Estimated by a model fitted to DFT

crystal & functional & remark & work of separation [J/m²] \\
\hline
Y₂C(0001)/Cu₂CdGeTe₄(001) & surrogate r2SCAN+rVV10 & this method failed a lab check: work of separation & 2.2 \\